# Approximate values from a learned model for possibly hypothetical materials (not calculations)

Crystal, Symmetry, Case, Method, Remark, Result
ScTiSnN3 (scandium titanium tin nitride), Cm, -, ML-r2SCAN meta-GGA, -, estimated bandgap 0.47 eV
Ag2CdSiSeS3, P1, -, ML-r2SCAN meta-GGA, without LO-TO splitting, highest Γ-point phonon frequency 498 cm⁻¹
Fe2Ge, P63/mmc, (0001) surface, ML-r2SCAN meta-GGA, -, work function Φ 4.07 eV
BaZn7Si7Ge8O38, P4/nmm, -, ML-HSE06 hybrid DFT, -, ion-clamped dielectric constant 3.00
LiErO2 (lithium erbium oxide), R-3m, (10-14) surface, ML-r²SCAN+rVV10, 4f levels left out, ionisation energy 4.91 eV
TiGe4O10, P-1, -, ML-r2SCAN meta-GGA, -, electronic contribution to the dielectric constant from r2SCAN 4.62
Rb-Pd-Au compound RbPd2Au3, Cmmm, -, ML-r2SCAN meta-GGA, -, bulk resistivity at room temperature 12.3 micro-ohm cm
YNb5Si2S3N2, I4/mmm, -, ML-r2SCAN meta-GGA, -, ΔE_f -1.19 eV atom⁻¹